Machine-learning estimates, not calculations

We ran ML-HSE on the K$_\text{i}$-Si$_\text{O}$ associate in beta-gallium oxide (C2/m) and found that its binding energy E$_{b}$ (energy cost of separating the pair) for Si$_\text{O}$ (q = +4) + K$_\text{i}$ (q = +1) → (Si$_\text{O}$–K$_\text{i}$) (q = +5) is -1.22 eV.